{"formula": "InSn2BiB", "sg": "Imma", "xc": "ML-r²SCAN+rVV10", "unscreened plasma frequency [eV]": 5.1}
{"formula": "monoclinic Cu2Pd2Mg", "sg": "#11", "xc": "ML-DFT-r2SCAN", "unscreened plasma frequency [eV]": 5.9}
{"formula": "Mn2CrGa", "sg": "Fm-3m", "xc": "ML-DFT-r2SCAN", "unscreened plasma frequency [eV]": 4.3}
{"formula": "hexagonal BaCo2Al9", "sg": "#191", "xc": "ML-DFT-r2SCAN", "unscreened plasma frequency [eV]": 3.3}
{"formula": "orthorhombic Ta2MoN", "sg": "#31", "xc": "ML-DFT-r2SCAN", "unscreened plasma frequency [eV]": 3.9}
{"formula": "tetragonal Mg2ScZn2CuPdRu", "sg": "#115", "xc": "ML-DFT-r2SCAN", "unscreened plasma frequency [eV]": 4.7}
{"formula": "Mo2SiP", "sg": "P-6m2", "xc": "ML-DFT-r2SCAN", "unscreened plasma frequency [eV]": 4.6}
{"formula": "trigonal Ca9Ge3N2", "sg": "#164", "xc": "ML-DFT-r2SCAN", "unscreened plasma frequency [eV]": 2.2}
{"formula": "monoclinic Ta2Fe2Cu8NiPt", "sg": "#8", "xc": "ML-DFT-r2SCAN", "unscreened plasma frequency [eV]": 2.7}
{"formula": "tetragonal Mn2NiIr", "sg": "#123", "xc": "ML-DFT-r2SCAN", "unscreened plasma frequency [eV]": 4.3}
{"formula": "cubic La12Ru6In", "sg": "#204", "xc": "ML-DFT-r2SCAN", "unscreened plasma frequency [eV]": 1.9}
{"formula": "Li2CaMg16Sc3", "sg": "P-4m2", "xc": "ML-DFT-r2SCAN", "unscreened plasma frequency [eV]": 3.6}
{"formula": "Sr2CoIr3Sn4", "sg": "P-4m2", "xc": "ML-DFT-r2SCAN", "unscreened plasma frequency [eV]": 2.8}
{"formula": "Sr2NbCr", "sg": "R-3m", "xc": "ML-DFT-r2SCAN", "unscreened plasma frequency [eV]": 2.4}
{"formula": "Sr2Pt5Ge", "sg": "Cm", "xc": "ML-DFT-r2SCAN", "unscreened plasma frequency [eV]": 3.2}
{"formula": "cubic ordered V5Al0.5In1.5", "sg": "#225", "xc": "ML-DFT-r2SCAN", "unscreened plasma frequency [eV]": 1.4}
{"formula": "tetragonal Ru15Zn4Sn", "sg": "#123", "xc": "ML-DFT-r2SCAN", "unscreened plasma frequency [eV]": 4.2}
{"formula": "monoclinic In6GaBi2", "sg": "#12", "xc": "ML-r²SCAN+rVV10", "unscreened plasma frequency [eV]": 5.9}
{"formula": "orthorhombic Ca6Zn5Al", "sg": "#65", "xc": "ML-DFT-r2SCAN", "unscreened plasma frequency [eV]": 4.9}
{"formula": "orthorhombic Hf2Ag", "sg": "#63", "xc": "ML-DFT-r2SCAN", "unscreened plasma frequency [eV]": 3.4}
{"formula": "cubic Nd3Th3Se4S4", "sg": "#216", "xc": "ML-DFT-r2SCAN", "unscreened plasma frequency [eV]": 3.3}
{"formula": "cubic TiVMo2", "sg": "#225", "xc": "ML-DFT-r2SCAN", "unscreened plasma frequency [eV]": 7.3}
{"formula": "orthorhombic ZrCu3Ge2", "sg": "#69", "xc": "ML-DFT-r2SCAN", "unscreened plasma frequency [eV]": 3.9}
{"formula": "trigonal PtPd7Rh4", "sg": "#164", "xc": "ML-DFT-r2SCAN", "unscreened plasma frequency [eV]": 6.4}
{"formula": "orthorhombic Ti12Pd3In", "sg": "#47", "xc": "ML-DFT-r2SCAN", "unscreened plasma frequency [eV]": 2.0}
{"formula": "orthorhombic FNiP", "sg": "#62", "xc": "ML-DFT-r2SCAN", "unscreened plasma frequency [eV]": 2.5}
{"formula": "orthorhombic LuNbGe", "sg": "#62", "xc": "ML-DFT-r2SCAN", "unscreened plasma frequency [eV]": 2.7}
{"formula": "tetragonal Y5Mg2InGa9Fe", "sg": "#123", "xc": "ML-DFT-r2SCAN", "unscreened plasma frequency [eV]": 3.8}
{"formula": "orthorhombic Sc4CoNi3", "sg": "#26", "xc": "ML-DFT-r2SCAN", "unscreened plasma frequency [eV]": 2.8}
{"formula": "orthorhombic BaPt5Zr2", "sg": "#71", "xc": "ML-DFT-r2SCAN", "unscreened plasma frequency [eV]": 3.5}
{"formula": "cubic YNiCuIn", "sg": "#216", "xc": "ML-DFT-r2SCAN", "unscreened plasma frequency [eV]": 5.0}
{"formula": "tetragonal La2Y4Al4CrPt5", "sg": "#83", "xc": "ML-DFT-r2SCAN", "unscreened plasma frequency [eV]": 2.3}